Estimated by a model fitted to DFT

3C-SiC (F-43m), vacancy-assisted diffusion of substitutional manganese on carbon sites, 1+ charge state by estimated r2SCAN => migration barrier 5.52 eV
monoclinic hafnium oxide (HfO₂) (P2₁/c, monoclinic), Ni interstitial migration, monoclinic, q = +1 by ML-r2SCAN => migration barrier 2.58 eV